Machine-learning estimates, not calculations

1. tetragonal Ga2Te5(101)/orthorhombic Sr2PdO3(001) stack: ML-r²SCAN+rVV10 interfacial work of separation 0.4 J/m^2
2. Na(110)/Pt-terminated PtCoO2(0001) stack: ML-r²SCAN+rVV10 (remark: this method has passed no lab check, and failed one on pairs that react) interfacial work of separation 2.3 J/m^2
3. P-6m2 MoP(10-10) on P-43m Cu3TaSe4(110): ML-r²SCAN+rVV10 (remark: this method failed a lab check: work of separation) interfacial work of separation 0.8 J/m^2
4. spinel ZnAl2S4(111)/trigonal SrZn2As2(0001) stack: ML-r²SCAN+rVV10 interfacial work of separation 1 J/m^2
5. hexagonal C(0001)/trigonal SrZn2P2(0001) stack: ML-r²SCAN+rVV10 (remark: this method failed a lab check: work of separation) interfacial work of separation 0.4 J/m^2
6. α-Ti3SiC2(0001)/hexagonal ZrB2(10-11) stack: ML-r²SCAN+rVV10 interfacial work of separation 4 J/m^2
7. hexagonal WC(11-20)/tetragonal Mo5Si3(101) stack: ML-r²SCAN+rVV10 interfacial work of separation 5.5 J/m^2
8. P4/mbm Ta3B2(100) on Immm Ti3B4(001): ML-r²SCAN+rVV10 interfacial work of separation 4.5 J/m^2